Machine-learning estimates for materials that may not exist (not calculations)

crystal; symmetry; functional; visible transmittance T_vis at a film thickness of 10 nm [%]
Zn9Ni6Ag3Pd8Au14; P-4m2; ML-r2SCAN meta-GGA; 28.7
Sc6Ta2Bi; P-6; ML-r2SCAN meta-GGA; 24.2
Sr3Ti3In8; Immm; ML-r2SCAN meta-GGA; 22.5
Sc3ReCo4; Pmmm; ML-r2SCAN meta-GGA; 19.4
Tb3Nb2Fe4Ni7B4; R-3m; ML-r2SCAN meta-GGA; 21.0
Ir2VZn; P4mm; ML-r2SCAN meta-GGA; 12.7
HfCaPtZn; F-43m; ML-r2SCAN meta-GGA; 47.1
CsHfScZn13Ga2; I4/mmm; ML-r2SCAN meta-GGA; 14.4